Estimated by a model fitted to DFT

HfS3(001) (P21/m) on a Cr2O3(01-12) (R-3c) substrate by estimated r2SCAN+rVV10 -> work of separation 0.4 J/m²